Values estimated by a neural network for known or invented materials (not first-principles results)

With ML-r2SCAN with HSE06's shift, we obtain for amorphous Si0.39In0.27Sn0.23Zn0.11O1.76 (remark: a learned potential made the glass; this method failed a lab check) an estimated optical band gap E_g from the Tauc plot of 3.3 eV.